| Formula | Symmetry | Theory | Formation enthalpy [eV atom⁻¹] |
|---|---|---|---|
| V₄CdO₁₁ | Cmcm | ML-DFT-r2SCAN | -2.3 |
| Mn₆CrGe₆ | P6/mmm | ML-DFT-r2SCAN | -0.1 |